Estimates for ideal, clean interfaces

1. zinc thiogallate (100)/barium sulfide (100) interface: ML-estimated r2SCAN+rVV10 work of interfacial separation 0.32 J/m²
2. Pnma Co2Si(100) on Fd-3m Gd2Ti2O7(100): ML-estimated r2SCAN+rVV10 (remark: this method failed a lab check: work of separation) work of interfacial separation 1.5 J/m²
3. tantalum (111)/RbTbS$_{2}$ (10$\bar{1}$4) interface: ML-estimated r2SCAN+rVV10 (remark: this method failed a lab check: work of separation) work of interfacial separation 1.77 J/m²
4. Ti$_{5}$Se$_{4}$ (110)/SrTl (110) interface: ML-estimated r2SCAN+rVV10 work of interfacial separation 1.06 J/m²
5. dizirconium silicide (001)/tantalum diarsenide (20$\bar{1}$) interface: ML-estimated r2SCAN+rVV10 work of interfacial separation 3.62 J/m²
6. I-43d Cu15Si4(110) on Cmcm HfTe5(021): ML-estimated r2SCAN+rVV10 work of interfacial separation 1.34 J/m²
7. Nb$_{2}$AlC (0001)/YbIn (100) interface: ML-estimated r2SCAN+rVV10 work of interfacial separation 3.34 J/m²
8. hexagonal cobalt (10$\bar{1}$0)/neodymium oxychloride (001) interface: ML-estimated r2SCAN+rVV10 (remark: this method failed a lab check: work of separation) work of interfacial separation 0.6 J/m²
9. germanium (110)/KYS$_{2}$ (0001) interface: ML-estimated r2SCAN+rVV10 work of interfacial separation 0.25 J/m²
10. lead (110)/barium trisulfide (100) interface: ML-estimated r2SCAN+rVV10 (remark: this method failed a lab check: work of separation) work of interfacial separation 0.51 J/m²
11. cobalt disilicide (111)/scandium diboride (10$\bar{1}$1) interface: ML-estimated r2SCAN+rVV10 work of interfacial separation 2.89 J/m²
12. lithium (110)/C40-type niobium disilicide (0001) interface: ML-estimated r2SCAN+rVV10 (remark: this method has passed no lab check, and failed one on pairs that react) work of separation (WoS) 2.04 J/m²